Machine-learning estimates, not calculations

Sc2O3 (Ia-3), 0 state of Pt interstitial, bixbyite; ML-predicted r2SCAN; kinetic barrier to long-range diffusion 1.49 eV
HfO2 (P21/c), Pd(i) in charge state 0, monoclinic; ML-estimated r2SCAN; migration energy 2.34 eV